Neural-network predictions for known or invented materials:

formula & method & remark & density [g/cm³] \\
\hline
melt-quenched amorphous Fe–Nb–B (66 at.% Fe, 13 at.% Nb and 21 at.% B) & ML-r2SCAN & a learned potential made the glass & 7.55 \\
glassy Si-Ti-Al-O-N (cation ratio Si:Ti:Al = 51:28:21, N/(N+O) = 0.32) & ML-r²SCAN+rVV10 & a learned potential made the glass & 3.10 \\
amorphous In44S28Se28 & ML-r²SCAN+rVV10 & a learned potential made the glass & 5.23 \\
glassy LaHfTiO$_x$ (La:Hf:Ti = 62:28:10) & ML-r²SCAN+rVV10 & a learned potential made the glass & 6.89 \\